Rough figures, taken from calculations and perturbed at random.

Here the interfacial segregation energy relative to bulk Si0.5Ge0.5 for the Si0.5Ge0.5/Si(110) heterostructure with an interfacial Ge or Si atom replaced by Ga (1.19×10¹⁴ per cm²) (remark: the alloy is an ordered stand-in) is given by approximate HSE06 as -0.01 eV.
[approximate r²SCAN] The interfacial segregation energy relative to bulk GaSb for Mn in place of Ga at the interface of InAs on GaSb(001) (1.33×10¹⁴ per cm²) is -0.04 eV.
Our approximate r²SCAN estimate of the interfacial segregation energy relative to bulk AlN for interfacial N-site Te in the AlN/GaN(0001) heterostructure (2.85×10¹⁴ per cm²) is -1.38 eV.
Applied to Mg in place of Ga or In at the interface of In0.25Ga0.75N on GaN(0001) (2.85×10¹⁴ per cm²), approximate r²SCAN gives the interfacial segregation energy relative to bulk GaN as about -0.12 eV.
Checked the approximate HSE06 interfacial segregation energy relative to bulk Al0.25Ga0.75N for Sc_Al or Sc_Ga at the Al0.25Ga0.75N/GaN(0001) interface (2.85×10¹⁴ per cm²) and got about 0.03 eV.
Going by approximate HSE06, the E(impurity at interface) − E(impurity in bulk Si) for Cl_i at the Si0.5Ge0.5/Si(001) heterointerface (1.69×10¹⁴ per cm²) (remark: the alloy is an ordered stand-in) should be about -0.1 eV.
Q: What is the approximate HSE06 interfacial segregation energy relative to bulk GaAs for Be_Al or Be_Ga at the AlAs/GaAs(001) interface (1.56×10¹⁴ per cm²)? A: 0.0 eV.
For the Si0.5Ge0.5/Si(110) heterostructure with an interfacial Ge or Si atom replaced by Al (1.19×10¹⁴ per cm²) (remark: the alloy is an ordered stand-in), approximate HSE06 gives the interfacial segregation energy relative to bulk Si0.5Ge0.5 as 0.1 eV.
We consider Zn in place of Ga or In at the interface of In0.25Ga0.75As on GaAs(001) (0.78×10¹⁴ per cm²), for which the approximate r²SCAN interfacial segregation energy relative to bulk GaAs is 0.0 eV.
Here the interfacial segregation energy relative to bulk In0.25Ga0.75N for interfacial N-site O in the In0.25Ga0.75N/GaN(0001) heterostructure (2.85×10¹⁴ per cm²) is given by approximate r²SCAN as about 0.05 eV.
If approximate r²SCAN is used for the Ge/Si(110) heterojunction with Te on an interfacial Ge or Si site (1.59×10¹⁴ per cm²), the resulting E(impurity at interface) − E(impurity in bulk Ge) is -0.01 eV.
We report the approximate HSE06 interfacial segregation energy relative to bulk GaAs for F_i at the GaAs/Ge(001) heterointerface (1.55×10¹⁴ per cm²) as about -0.3 eV.
The value we adopt for the approximate r²SCAN E(impurity at interface) − E(impurity in bulk Ge) of O_i at the Ge/Si(001) heterointerface (0.84×10¹⁴ per cm²) (remark: a nearly equal site gives another shift) is about -1.77 eV.
